Estimates, from a fitted model

# ML-estimated average volume per atom [Å^3]; ML-estimated Debye temperature [kelvin]; ML-estimated thermal conductivity κ [W/(m K)]; ML-estimated melting temperature T_m [K]
YB$_2$Cr$_2$: 12.3 554 19.0 1958
EuCoSn: 22 224 2.17 1344
Rb$_3$HfH$_2$SO$_5$F$_5$: 15.7 236 0.79 813
AsIF5: 19.0 153 1.19 329
AsH3OI6: 29 112 0.74 375
Rb$_2$InH$_2$Cl$_5$O: 24 164 0.59 590
Tb$_3$V$_2$N$_6$: 12.6 470 7.7 2073
H4PbSe6BrNO2: 19.1 167 0.66 561
GeTePt: 20 299 5.8 1454
TlH$_2$C$_3$N: 13.5 186 1.80 572
SbPd5Se: 16.5 215 12.4 1275
Rb$_{10}$Ge$_3$Pd$_2$F$_{30}$: 16.7 221 0.93 779
orthorhombic GdCoO$_3$: 10.5 465 5.5 2051
ZrCr5: 13.8 441 17.7 1839
Ca$_3$In$_2$Be$_6$N$_8$: 11.0 629 5.2 1746
K$_2$MoS$_3$N: 26 200 1.34 873